{"compound": "TmSc2Ga2N5", "space_group": "R-3m, #166", "system": "temperature: 300", "method": "ML-DFT (r2SCAN)", "mean lattice thermal conductivity with one isotope of each element at 300 K by the Boltzmann equation in r2SCAN [W/(m K)]": 23}
{"compound": "KSiNH4F14", "space_group": "P1, #1", "method": "ML-r2SCAN and HSE06", "static dielectric constant": 4.0}